Compound  Symmetry  Functional  Estimated E$_g$ [eV]
Al16Ni20SbAs3  Pnma  ML-DFT (r2SCAN)  0.0